Nb2CoRh (110) surface in P4/mmm by ML-r2SCAN -> work function Φ 4.31 eV
B15.5Ca15.5Al12.1O56.9 glass by ML-r2SCAN+rVV10 (remark: a learned potential made the glass) -> mass per unit volume 2.70 g cm⁻³
TiAl(101) on SrMoO3(110) (cubic perovskite structure) by ML-r2SCAN+rVV10 (remark: this method failed a lab check) -> reversible work per unit area to separate the interface into two free surfaces 2.72 J/m²
Ca2In2SnS7 in P2_1/m by ML-DD-r2SCANH with spin-orbit coupling -> estimated E_gap 1.94 eV
RbInPH in P6_3mc by ML-r2SCAN -> hole effective mass m_h* 0.90 m_0
Y2CuRu3Ga4 in P-4m2 by ML-r2SCAN -> bare plasma frequency ω_pl 3.68 eV
SrPtCo2Ge in I4mm by ML-r2SCAN -> modulus of rigidity 42.3 GPa
NbNiAl2 in P4/mmm by ML-r2SCAN -> ρ(300 K) 11.1 μΩ·cm
Mg3TeSe2 in Cc, (010) surface by ML-r2SCAN -> VBM depth below vacuum 6.26 eV
In2O3 in Ia-3, Al on In's site by ML-r2SCAN (remark: further charges may be stable) -> (+/0) thermodynamic transition level above the valence band edge 0.58 eV
AcGa3N4 (10-10) surface in P6_3mc by ML-r2SCAN -> VBM depth below vacuum 3.49 eV
P42/mnm ZnF2(110) on R-3m GaGeTe(0001) by ML-r2SCAN+rVV10 (remark: this method failed a lab check) -> work per unit area to separate the interface into two free surfaces 0.25 J/m²